Predictions of a model fitted to DFT for materials that may not exist:

Y2AlFe4Si4 in P-3m1 / ML-DFT-r2SCAN / resistivity at 300 K 58 μΩ cm
Li15V4Ge2P6O33 in Cmc21, Sb on Ge's site / ML-r²SCAN with HSE06 band edges (remark: further charges may be stable) / transition level above valence band (+1/0) 1.31 eV